Calculated results with some random noise added

- θ-Al2O3 (C2/m), N on O's site next to N on O's site: approximate HSE binding energy (positive if they attract) (Fermi level at the conduction band's bottom) -0.55 eV